Learned estimates of DFT results for possibly hypothetical materials (not simulated directly)

Crystal, Space group, Functional, Result
Sc2GeB2W2C2, Cmcm, ML-r²SCAN, Pugh ratio (K/G) 1.52
NiCoAg, "I4mm, #107", ML-r²SCAN, DOS at E_F with SOC 0.68 per eV per atom